Estimated by a model fitted to DFT

According to ML-HSE06 hybrid DFT, interstitial F diffusion in cadmium telluride (q=-1) has a migration barrier of 0.89 eV. At the ML-predicted r2SCAN meta-GGA level, interstitial Co diffusion in zirconium oxide (space group P4<sub>2</sub>/nmc) (tetragonal, q=+1) shows a migration barrier of 2.09 eV. According to ML-r2SCAN meta-GGA, migration of the F<sub>Te</sub>–V<sub>Te</sub> pair in zinc telluride (q=+3) has a migration barrier of 1.45 eV. At the surrogate HSE06 hybrid DFT level, interstitial Sb diffusion in magnesia (q=+1) shows a migration barrier of 1.05 eV. At the ML-predicted r2SCAN meta-GGA level, migration of the Ta<sub>Ga</sub>–V<sub>Ga</sub> pair in gallium(III) nitride (q=-3) shows a migration barrier of 2.44 eV. At the estimated r2SCAN meta-GGA level, As migration by the vacancy mechanism in HfO2 (space group Pca21) (polar orthorhombic, on O's site, paired with a vacancy of O, charge +3) shows a migration barrier of 1.91 eV. At the ML-r2SCAN meta-GGA level, interstitial N diffusion in stannic oxide (space group P4<sub>2</sub>/mnm) (rutile, q=+2) shows a migration barrier of 1.14 eV. At the surrogate r2SCAN meta-GGA level, C migration by the vacancy mechanism in Si (space group Fd-3m) (diamond-cubic, on Si's site, paired with a vacancy of Si, charge 0) shows a migration barrier of 2.65 eV.